glassy Fe₀.₄₄Co₀.₂₁Zr₀.₂₁Al₀.₁₄ by ML-r2SCAN meta-GGA (remark: a learned potential made the glass) -> density ρ 6.96 g/cm^3
amorphous Hf56Co44 oxynitride with 50% N by ML-r2SCAN+rVV10 (remark: a learned potential made the glass) -> density ρ 8.67 g/cm^3
Se₀.₅₅Ga₀.₂₃Ag₀.₂₂ glass by ML-r2SCAN+rVV10 (remark: a learned potential made the glass) -> density ρ 5.69 g/cm^3
amorphous Ge66Si20Al14 oxide by ML-r2SCAN+rVV10 (remark: a learned potential made the glass) -> density ρ 3.28 g/cm^3
S₀.₅Sb₀.₃₉Si₀.₁₁ glass by ML-r2SCAN+rVV10 (remark: a learned potential made the glass) -> density ρ 3.85 g/cm^3
glassy Fe₀.₅₈Ti₀.₄₂ by ML-r2SCAN meta-GGA (remark: a learned potential made the glass) -> density ρ 6.22 g/cm^3
amorphous As7Sb6Sn87 by ML-r2SCAN+rVV10 (remark: a learned potential made the glass) -> density ρ 6.05 g/cm^3
glassy Fe₀.₅₉Ni₀.₂₃B₀.₁₈ by ML-r2SCAN meta-GGA (remark: a learned potential made the glass) -> density ρ 7.67 g/cm^3